Machine-learning estimates, not calculations

crystal & symmetry & case & method & remark & result \\
\hline
rutile SnO2 & - & Hf_Sn-Ni_i complex & surrogate HSE06 & - & fixed-charge binding energy for Hf_Sn(0) + Ni_i(0) → Hf_Sn–Ni_i(0) 0.23 eV \\
h-BN & P6_3/mmc & vanadium in an interstitial position next to a S atom occupying a N lattice site & ML-DFT-HSE06 & - & binding energy of the complex for S(N)^{•} + vanadium(i)^{×} -> (S(N)–vanadium(i))^{•} (energy released on pairing) 0.89 eV \\
Si & Fd-3m & interstitial Ti atoms in the +2 charge state, diamond-cubic & ML-estimated r2SCAN & - & hopping barrier for long-range diffusion 1.54 eV \\
wurtzite GaN & - & As on N's site next to Cl on N's site & estimated HSE06 & - & binding energy in the neutral charge state 0.15 eV \\
4H-SiC & - & P_Si substitutional defect in the first coordination shell of the S-on-Si substitution & ML-HSE06 & shallow levels aren't counted & ε(+2/+1) above the valence band maximum 1.59 eV \\
2H-WSe2 & P63/mmc & complex of As at a W site and a Nb atom occupying a W site & ML-estimated HSE06 & - & binding energy (positive if they attract) (Fermi level at the conduction band's bottom) -0.46 eV \\
theta-Al2O3 & C2/m & single W atom replacing Al directly beside one Cl atom in an interstitial position & ML-HSE06 & - & stabilization energy of the pair in W_Al(-1) + Cl_i(-1) → W_Al–Cl_i(-2) 0.66 eV \\
monoclinic ZrO2 & - & Mo in place of one Zr atom next to interstitial H & ML-HSE06 & - & binding energy evaluated at the conduction band's bottom -0.04 eV \\